Neural-network predictions

compound & method & remark & electron barrier [eV] \\
\hline
I4₁/amd Sn(110)/Pnma LaScO₃(100) & ML-r2SCAN+rVV10 with HSE06 band edges & this method failed a lab check & 2.3 \\
Pm3̄m NbRh₃(110)/R3̄m CdCN₂(011̄2) & ML-r2SCAN+rVV10 with HSE06 band edges & this method failed a lab check & 1.7 \\
Pm3̄m RuAl(110)/Pnnm PtO₂(010) & ML-r2SCAN+rVV10 with HSE06 band edges & this method failed a lab check & 0.9 \\
Fm3̄m ErSb(100)/R3̄m Ba₃P₂O₈(011̄5) & ML-r2SCAN+rVV10 with HSE06 band edges & this method failed a lab check; 4f levels left out & 2.4 \\
Pnma HfSi(210)/Pm3̄m KZnF₃(100), fit 2 & ML-r2SCAN+rVV10 with HSE06 band edges & this method failed a lab check & 2.0 \\
I4/m Nb₅Se₄(100)/F4̄3m AlAs(110) & ML-r2SCAN+rVV10 with HSE06 band edges & this method failed a lab check & 0.8 \\
Im3̄m Mo(110)/Pbam Bi₂Al₄O₉(010) & ML-r2SCAN+rVV10 with HSE06 band edges & this method failed a lab check & 1.0 \\
Pm3̄m NbIr₃(110)/Fm3̄m Rb₂O(111) & ML-r2SCAN+rVV10 with HSE06 band edges & this method failed a lab check & 0.7 \\